Rough figures, taken from calculations and perturbed at random.

Turning to a vacant O site next to Si-site Al (Va_O–Al_Si) in sinoite (disilicon dinitride oxide), the approximate r2SCAN metastable ε(0/−1) − Ev amounts to about 1.37 eV.
Modelling N-site F next to N-site As (F_N–As_N) in α-gallium nitride with approximate HSE06, one finds that the metastable ε(+1/0) − Ev is 2.16 eV.
At the approximate r2SCAN level, the metastable ε(+1/0) − Ev for an interstitial H atom next to a vacant N site (Hᵢ–Va_N) in h-boron nitride is 0.99 eV.
Question: For La-site Zr next to O-site N (Zr_La–N_O) in hexagonal lanthanum oxide, what is the metastable ε(0/−1) − Ev in approximate HSE06? Answer: 5.25 eV.
The table lists the approximate r2SCAN metastable ε(0/−1) − Ev for an interstitial H atom next to Ti-site Mg (Hᵢ–Mg_Ti) in anatase (titanium dioxide) as about -0.07 eV.
Property: metastable ε(+1/0) − Ev; system: an interstitial F atom next to O-site C (Fᵢ–C_O) in monoclinic zirconia (P2₁/c, No. 14) (remark: C_O–F_i(0) can rearrange into a lower defect; the host may rearrange around C_O–F_i(0); C_O–F_i can rearrange into a lower defect); approximate HSE06 value: 2.65 eV.
Note on a Si-on-Hf antisite defect next to O-site N (Si_Hf–N_O) in hafnium silicate (HfSiO₄) (I4₁/amd, No. 141): metastable ε(+2/+1) − Ev with approximate r2SCAN is 0.70 eV.
Checked the approximate HSE06 metastable ε(0/−1) − Ev for Hf on Si's site next to interstitial Li in alpha-quartz SiO2 (P3221) (remark: the host may rearrange around Hf_Si–Li_i(-1)) and got 5.5 eV.
Based on approximate HSE06, the metastable ε(0/−1) − Ev for Ga-site Ca next to N-site C (Ca_Ga–C_N) in α-gallium nitride is estimated at about 0.9 eV.
For C on O's site next to Ta on Hf's site in monoclinic HfO2 (P21/c) (remark: the host may rearrange around C_O–Ta_Hf(+5); C_O–Ta_Hf(+5) may not be converged), the metastable ε(+6/+5) − Ev at the approximate r2SCAN level of theory is 0.33 eV.
Here the metastable ε(−1/−2) − Ev for a vacant Ga site next to Zn-site Al (Va_Ga–Al_Zn) in IGZO (InGaZnO₄) (P2/m, No. 10, compositionally ordered alloy) (remark: Al_Zn–v_Ga(-2) can rearrange into a lower defect; Al_Zn–v_Ga can rearrange into a lower defect) is given by approximate PBE0 as 2.09 eV.
Going by approximate HSE06, the metastable ε(0/−1) − Ev for a native O interstitial (Oᵢ) in hexagonal lanthanum oxide (P3̄m1, No. 164) should be 3.27 eV.
Property: metastable ε(+1/0) − Ev; system: Ga-site Zn next to O-site C (Zn_Ga–C_O) in monoclinic gallium oxide; approximate HSE06 value: about 2.59 eV.
The approximate r2SCAN metastable ε(−1/−2) − Ev for a vacant Sc site next to O-site F (Va_Sc–F_O) in C-type scandium oxide is -0.01 eV.
The short answer is that the approximate r2SCAN metastable ε(−1/−2) − Ev for an interstitial N atom next to O-site S (Nᵢ–S_O) in monoclinic hafnium oxide (P2₁/c, No. 14) (remark: S_O–N_i(-1) can rearrange into a lower defect; S_O–N_i can rearrange into a lower defect; a level of S_O–N_i may be missing) is 2.88 eV.
For reference, the approximate HSE06 metastable ε(−2/−3) − Ev for a vacant Al site next to O-site N (Va_Al–N_O) in rhombohedral lanthanum aluminate (R3̄c, No. 167) is 1.95 eV.
The approximate HSE06 value of the metastable ε(+1/0) − Ev for an interstitial H atom next to Ge-site Sn (Hᵢ–Sn_Ge) in zinc-blende Si₀.₅Ge₀.₅ (compositionally ordered alloy) (remark: Sn_Ge–H_i(+1) can rearrange into a lower defect) is 0.1 eV.
Question: For Ge-site Sb next to O-site F (Sb_Ge–F_O) in rutile germanium dioxide (P4₂/mnm, No. 136), what is the metastable ε(+1/0) − Ev in approximate HSE06? Answer: 3.06 eV.
